Formula & Method & Remark & Density ρ [g/cm3] \\
\hline
a-Cr$_{0.05}$B$_{0.52}$P$_{0.43}$ & ML-r2SCAN & a learned potential made the glass & 4.11 \\
a-Ge$_{0.19}$As$_{0.19}$Se$_{0.62}$ & ML-r²SCAN+rVV10 & a learned potential made the glass & 4.23 \\
a-Y$_{0.54}$Ti$_{0.31}$Al$_{0.15}$O$_{1.66}$ & ML-r²SCAN+rVV10 & a learned potential made the glass & 4.60 \\
amorphous silicon boron lanthanum oxynitride (B/(Si+B+La) = 0.27, La/(Si+B+La) = 0.13, N/(N+O) = 0.42) & ML-r²SCAN+rVV10 & a learned potential made the glass & 3.14 \\
amorphous Bi$_{0.73}$In$_{0.13}$As$_{0.14}$ alloy & ML-r²SCAN+rVV10 & a learned potential made the glass & 7.55 \\
amorphous Ni$_{0.85}$Ta$_{0.11}$Mo$_{0.04}$ alloy & ML-r2SCAN & a learned potential made the glass & 10.62 \\
a-Hf$_{0.44}$Lu$_{0.25}$La$_{0.17}$Si$_{0.14}$O$_{1.79}$ & ML-r²SCAN+rVV10 & a learned potential made the glass & 7.88 \\
a-Ta$_{0.64}$Ge$_{0.22}$Ti$_{0.14}$O$_{2.32}$ & ML-r²SCAN+rVV10 & a learned potential made the glass & 6.36 \\
a-Si$_{0.51}$Al$_{0.2}$B$_{0.19}$Ti$_{0.1}$O$_{1.81}$ & ML-r²SCAN+rVV10 & a learned potential made the glass & 2.37 \\
amorphous Zr$_{0.57}$W$_{0.43}$ alloy & ML-r2SCAN & a learned potential made the glass & 10.86 \\
a-AlTaTiO$_x$ (Al:Ta:Ti = 60:33:7) & ML-r²SCAN+rVV10 & a learned potential made the glass & 5.30 \\
a-Ti$_{0.57}$Te$_{0.19}$Nb$_{0.18}$Ta$_{0.06}$O$_{2.12}$ & ML-r²SCAN+rVV10 & a learned potential made the glass & 4.67 \\
amorphous Ti72Ca28 & ML-r2SCAN & a learned potential made the glass & 3.16 \\
amorphous Te61Al21Ba18 oxide & ML-r²SCAN+rVV10 & a learned potential made the glass & 5.05 \\
a-Si$_{0.53}$Te$_{0.26}$Bi$_{0.21}$O$_{1.9}$ & ML-r²SCAN+rVV10 & a learned potential made the glass & 4.67 \\
amorphous hafnium aluminum oxynitride (Al/(Hf+Al) = 0.38, N/(N+O) = 0.42) & ML-r²SCAN+rVV10 & a learned potential made the glass & 7.89 \\